ML estimates for possibly hypothetical materials.

Calculations on Ca8As5H in I-4, no. 82 with ML-r2SCAN+rVV10 yield an electron band mass of 2.31 mₑ.
With ML-HSE06 with spin-orbit coupling where it matters, over all directions, we obtain for Sr15Zn2CdO18 in C2/m, no. 12 an electron band mass of 0.41 mₑ.
Calculations on cesium tribromogermanate (CsGeBr3) in R3m, no. 160 with ML-r2SCAN+rVV10 yield an electron band mass of 0.29 mₑ.
Calculations on MgBeSi2N4 in Pc, no. 7 with ML-r2SCAN yield an electron band mass of 0.42 mₑ.
With ML-r2SCAN, we obtain for LiLaOS in P4/nmm, no. 129 an electron band mass of 0.72 mₑ.
With ML-r2SCAN+rVV10, we obtain for Au4BrCl3 in Cmm2 an electron band mass of 0.80 mₑ.
Calculations on HfVBr6 in P-31m, no. 162 with ML-r2SCAN+U+rVV10 yield an electron band mass of 3.1 mₑ.
With ML-r2SCAN+U, we obtain for HfTaFe2Sb3O12 in I4, no. 79 an electron band mass of 6.4 mₑ.
With ML-r2SCAN, we obtain for LaY(BO3)2 in P2/m, no. 10 an electron band mass of 4.6 mₑ.
Calculations on LiBa3TaO6 in R-3c with ML-r2SCAN yield an electron band mass of 1.14 mₑ.
Calculations on BONH2 in Cc with ML-r2SCAN yield an electron band mass of 0.65 mₑ.
With ML-r2SCAN, we obtain for FrZnGaF6 in Imma, no. 74 an electron band mass of 0.46 mₑ.